Estimated by a model fitted to DFT

the hexagonal PdTe(101̄0)/cubic Ni(100) interface was studied in surrogate r2SCAN+rVV10, where its work of separation equals 2.5 J/m².

the cubic VTc(110)/orthorhombic ZrGe(010) interface was studied in surrogate r2SCAN+rVV10, where its work of separation equals 4 J/m².

the orthorhombic LaInO₃(100)/rhombohedral NaLuS₂(101̄4) interface was studied in surrogate r2SCAN+rVV10, where its work of separation equals 1.1 J/m².

the hexagonal NbGe₂(101̄0)/monoclinic ZnV₂O₆(001) interface was studied in surrogate r2SCAN+rVV10 (remark: this method failed a lab check: work of separation), where its work of separation equals 1.7 J/m².

Within surrogate r2SCAN+rVV10, P6/mmm YB2(11-20) on Pm-3m PrCd(100) is found to have a work of separation of 2.4 J/m².

the tetragonal CuAl₂(110)/orthorhombic PtGe(101) interface was studied in surrogate r2SCAN+rVV10, where its work of separation equals 2.6 J/m².

Within surrogate r2SCAN+rVV10, the trigonal Er₂O₂Se(011̄1)/orthorhombic Ag₂SiO₃(011) interface is found to have a work of separation of 1.1 J/m².

the Zn(0001)/Hf-terminated orthorhombic perovskite-structured SrHfO₃(010) interface was studied in surrogate r2SCAN+rVV10 (remark: this method failed a lab check: a work of adhesion's change between two substrates), where its work of separation equals 0.8 J/m².

Within surrogate r2SCAN+rVV10, Pm-3n V3Si(100) on P4mm BaTiO3(100) (remark: this method failed a lab check: work of separation) is found to have a work of separation of 2.6 J/m².

Within surrogate r2SCAN+rVV10, Cc Cu2SiS3(010) on I-42m Cu2HgSiTe4(001) is found to have a work of separation of 0.4 J/m².

the Rh(001)/γ-LiAlO2-structured LiAlO₂(100) interface was studied in surrogate r2SCAN+rVV10 (remark: this method failed a lab check: a work of adhesion's change between two substrates), where its work of separation equals 0.9 J/m².

the orthorhombic CrB(111)/hexagonal FeSn(101̄0) interface was studied in surrogate r2SCAN+rVV10, where its work of separation equals 2.8 J/m².

the tetragonal Ca₄As₂O(001)/rhombohedral CuInO₂(011̄2) interface was studied in surrogate r2SCAN+rVV10, where its work of separation equals 1.1 J/m².

the Pb(111)/pseudobrookite-structured Ta₃N₅(110) interface was studied in surrogate r2SCAN+rVV10 (remark: this method failed its lab check), where its work of separation equals 0.8 J/m².

Fddd TiGe2(111) on R-3m Bi(0001) was studied in surrogate r2SCAN+rVV10, where its work of separation equals 0.6 J/m².

Within surrogate r2SCAN+rVV10, the tetragonal In(110)/rhombohedral KLaTe₂(011̄2) interface (remark: this method failed a lab check: work of separation) is found to have a work of separation of 0.5 J/m².

Within surrogate r2SCAN+rVV10, the tetragonal Ba₂Nb₅O₉(001)/rhombohedral PdCoO₂(0001) interface is found to have a work of separation of 3.6 J/m².

the tetragonal NbRu(111)/hexagonal ZrB₂(101̄1) interface was studied in surrogate r2SCAN+rVV10, where its work of separation equals 4.1 J/m².

Within surrogate r2SCAN+rVV10, the tetragonal W₂B(101)/cubic LaRu₂(100) interface is found to have a work of separation of 4.4 J/m².

the hexagonal Ti(101̄0)/rhombohedral Ge₄As₂Te₇(0001) interface was studied in surrogate r2SCAN+rVV10 (remark: this method failed a lab check: work of separation), where its work of separation equals 3 J/m².

Within surrogate r2SCAN+rVV10, the hexagonal CaAgP(101̄0)/trigonal SrMg₂N₂(0001) interface is found to have a work of separation of 1.1 J/m².

Pm-3n V3Si(110) on Pm-3m ScRh3(111) was studied in surrogate r2SCAN+rVV10, where its work of separation equals 4.9 J/m².

the cubic Pd(111)/cubic ZrRh₃(110) interface was studied in surrogate r2SCAN+rVV10, where its work of separation equals 4 J/m².

the tetragonal Sn(101)/rhombohedral NiS(112̄0) interface was studied in surrogate r2SCAN+rVV10, where its work of separation equals 1.1 J/m².